Approximate values from a learned model for possibly hypothetical materials

Q: What does ML-r²SCAN+rVV10 with HSE06 band edges give for Ag2BaSnS4(001) covered by LiGa(110) (remark: this method failed a lab check)?
A: The electron Schottky barrier is 0.62 eV.